Estimated by a model fitted to DFT

Within surrogate r2SCAN+rVV10, Fm-3m Au(100) on Fm-3m ThN(100) is found to have a work of interfacial separation of 2.64 J m⁻².

Within surrogate r2SCAN+rVV10, a film of hexagonal MoN(101̄1) on tetragonal Pt₃Ge(112) is found to have a work of interfacial separation of 3.23 J m⁻².